Estimates, from a fitted model

# ML-estimated band gap [eV]; ML-estimated melting point [kelvins]; ML-estimated characteristic Debye temperature [K]
K3V2InO8 = 3.44 1349 350
Sr2As2S5 = 2.25 1037 250
Ca2NiSn2O7 = 3.43 2021 470
Ta0.1W0.9S2 = 1.71 1618 250
Lu0.71Dy0.29VO4 = 3.64 1998 410
Cu3S2Au (I4132) = 1.36 1097 200
BaGeTe2 (P21/c) = 1.08 1198 170
Ge0.99Pb0.01 = 0.58 958 350
C10H4INO8 = 2.56 504 230
Li4Re6S10.56Se0.44 = 1.10 1344 250
Nd0.4Lu0.6VO4 (I41/amd) = 3.60 2010 400
Mg1.07Al1.94O3.68S0.32 = 6.48 2149 720
GaAs0.53Sb0.47 = 0.80 1140 300
Zn0.3Sn1.7N2 = 1.55 1309 400
Cs2Zn0.9Hg0.1Ge3S8 = 3.20 965 200
HfCa4N4 = 2.09 1903 430